Surrogate-model predictions

## Fm-3m LaTe(100) on P3121 Te(10-10)
ML-r2SCAN+rVV10 results
remark: this method failed a lab check: work of separation
W_sep: 1.18 J m-2

## BaSnO₃ (100) grown on NaInSe₂ (101̄4)
ML-r2SCAN+rVV10 results
W_sep: 1.24 J m-2

## PaIr₃ (100) grown on TaO₂ (100)
ML-r2SCAN+rVV10 results
W_sep: 2.3 J m-2

## MgI₂ (0001) grown on Te₂O₅ (001)
ML-r2SCAN+rVV10 results
W_sep: 0.18 J m-2

## Cr (111) grown on CaMg₂Bi₂ (101̄1)
ML-r2SCAN+rVV10 results
remark: this method failed a lab check: work of separation
W_sep: 1.44 J m-2

## Fddd TiSi2(001) on P63mc CdS(0001)B
ML-r2SCAN+rVV10 results
remark: this method failed a lab check: work of separation
W_sep: 1.35 J m-2

## Ibam V6Si5(110) on Fd-3m ZrW2(111)
ML-r2SCAN+rVV10 results
W_sep: 5.3 J m-2

## Ir₃Ge₇ (100) grown on ScGe₂ (010)
ML-r2SCAN+rVV10 results
W_sep: 2.62 J m-2

## Pm-3m YPt3(111) on P-3m1 SrMg2As2(0001)
ML-r2SCAN+rVV10 results
remark: this method failed a lab check: work of separation
W_sep: 1.67 J m-2

## K₂PtS₂ (011) grown on LaOS (110)
ML-r2SCAN+rVV10 results
W_sep: 0.92 J m-2

## LaRh₂ (110) grown on SrTa₂O₆ (100)
ML-r2SCAN+rVV10 results
remark: this method failed a lab check: work of separation
W_sep: 1.83 J m-2

## ZrB₂ (101̄1) grown on Ti₂N (110)
ML-r2SCAN+rVV10 results
W_sep: 3.97 J m-2

## P3121 IrGe4(0001) on R-3m RbErO2(0001)
ML-r2SCAN+rVV10 results
remark: this method failed a lab check: work of separation
W_sep: 0.46 J m-2

## LaRh₂ (100) grown on MgPd (111)
ML-r2SCAN+rVV10 results
W_sep: 2.89 J m-2

## Pm-3m TmIn3(111) on P6/mmm NbB2(10-11)
ML-r2SCAN+rVV10 results
W_sep: 2.11 J m-2

## I4/mcm Mo2B(101) on R-3 YI3(0001)
ML-r2SCAN+rVV10 results
remark: this method failed a lab check: work of separation
W_sep: 0.62 J m-2

## F-43m TiNiSn(100) on P63/mmc InGaO3(11-20)
ML-r2SCAN+rVV10 results
W_sep: 2.35 J m-2

## F-43m GaP(110) on Fm-3m Cs2PbCl6(110)
ML-r2SCAN+rVV10 results
W_sep: 0.51 J m-2

## Co₂MnGa (100) grown on IrO₂ (110)
ML-r2SCAN+rVV10 results
W_sep: 3.97 J m-2

## HfH₂ (101) grown on Bi₂MoO₆ (110)
ML-r2SCAN+rVV10 results
remark: this method failed a lab check: work of separation
W_sep: 1.59 J m-2

## ScAl₃ (100) grown on HoRh (111)
ML-r2SCAN+rVV10 results
W_sep: 3.46 J m-2

## CoSi₂ (110) grown on CoPt (001)
ML-r2SCAN+rVV10 results
W_sep: 4.26 J m-2

## Si₂N₂O (100) grown on ZnPtF₆ (011̄2)
ML-r2SCAN+rVV10 results
W_sep: 2.54 J m-2

## P4/nmm TaMoN(001) on I-4 Ni3P(110)
ML-r2SCAN+rVV10 results
W_sep: 2.16 J m-2

## Pt₂Si (100) grown on Mg₂Sn (110)
ML-r2SCAN+rVV10 results
remark: this method failed a lab check: work of separation
W_sep: 2.27 J m-2

## P63/mcm Ta5N6(0001) on P-421m BaTe3(100)
ML-r2SCAN+rVV10 results
remark: this method failed a lab check: work of separation
W_sep: 2.08 J m-2

## P6/mmm YbSi2(11-20) on R3m Sb2TeSe2(0001)
ML-r2SCAN+rVV10 results
remark: this method failed a lab check: work of separation
W_sep: 0.62 J m-2

## Na₂S (111) grown on Mg₃Sb₂ (0001)
ML-r2SCAN+rVV10 results
W_sep: 0.92 J m-2

## Y(0001) on InTaO4(010) (wolframite structure)
ML-r2SCAN+rVV10 results
remark: this method failed a lab check: a work of adhesion's change between two substrates
W_sep: 3.29 J m-2

## Ag (100) grown on KHoS₂ (101̄4)
ML-r2SCAN+rVV10 results
remark: this method failed a lab check: work of separation
W_sep: 0.91 J m-2

## Tm₂O₂S (0001) grown on Li₂CeN₂ (0001)
ML-r2SCAN+rVV10 results
W_sep: 1.43 J m-2

## NdZn (111) grown on CoSn₂ (110)
ML-r2SCAN+rVV10 results
W_sep: 2.83 J m-2